* monoclinic Mn2HgS3 (#9): ML-DFT (r2SCAN) bulk modulus 60 GPa
* tetragonal PdIrYGe2 (#119): ML-DFT (r2SCAN) bulk modulus 143 GPa
* TlIn5Se8 (P4332): ML-DFT (r2SCAN) bulk modulus 39.2 GPa
* triclinic Zn29NiCs2S4 (#1): ML-DFT (r2SCAN) bulk modulus 44.1 GPa
* monoclinic Zr2DyS4 (#12): ML-r²SCAN+rVV10 bulk modulus 82 GPa
* tetragonal Zn4Mn2Si (#115): ML-DFT (r2SCAN) bulk modulus 90 GPa
* orthorhombic MoCe3SrSe4S6 (#51): ML-r²SCAN+rVV10 bulk modulus 70 GPa
* rhombohedral ordered Ta1.5Nb0.5Fe2B3P (#160): ML-DFT-PBEsol bulk modulus 274 GPa
* tetragonal Zn4As2Se (#81): ML-r²SCAN+U bulk modulus 66 GPa
* Pd2AuAs (Cmcm): ML-DFT (r2SCAN) bulk modulus 143 GPa
* Hg5Sc2S8 (I4/mmm): ML-DFT (r2SCAN) bulk modulus 57 GPa
* orthorhombic Pd2Cu4ZnAl2 (#25): ML-DFT (r2SCAN) bulk modulus 153 GPa
* orthorhombic GaLa4NTe (#63): ML-DFT (r2SCAN) bulk modulus 59 GPa
* hexagonal AgCuPtMg3Rh3 (#174): ML-DFT (r2SCAN) bulk modulus 144 GPa
* orthorhombic Sc3TlKS6 (#65): ML-DFT-PBEsol bulk modulus 50.4 GPa
* tetragonal IrRh15Si16 (#127): ML-DFT (r2SCAN) bulk modulus 231 GPa
* CrCu48Sn15 (Fmm2): ML-DFT (r2SCAN) bulk modulus 124 GPa
* cubic BiLiTeS (#216): ML-r²SCAN+rVV10 bulk modulus 42.7 GPa
* tetragonal SnAg5Zn (#123): ML-DFT (r2SCAN) bulk modulus 87 GPa
* rhombohedral Ga2BiTl5 (#148): ML-DFT (r2SCAN) bulk modulus 29.3 GPa
* orthorhombic In8Co2Nb (#65): ML-DFT (r2SCAN) bulk modulus 81 GPa
* Nb3Ta2Ti3 (P63/mcm): ML-DFT (r2SCAN) bulk modulus 154 GPa
* orthorhombic MgSiN2 (magnesium silicon nitride) (#33): ML-r²SCAN+rVV10 bulk modulus 188 GPa
* hexagonal In3AuAgPtY3 (#174): ML-DFT (r2SCAN) bulk modulus 92 GPa